Machine-learning estimates, not calculations

{"formula": "hexagonal GaN", "case": "Ge_Ga-Mo_Ga complex", "xc": "ML-predicted HSE06", "energy lowering upon pairing, Ge_Ga(+1) + Mo_Ga(+1) → Ge_Ga–Mo_Ga(+2) [eV]": -0.39}
{"formula": "Hf0.5Zr0.5O2 in hafnia's polar orthorhombic form, with Hf and Zr in alternate (001) planes", "case": "single P atom replacing Hf immediately neighbouring an extra K atom between lattice sites", "xc": "ML-estimated HSE06", "complex binding energy, P_Hf(+1) + K_i(+1) → P_Hf–K_i(+2) [eV]": 0.57}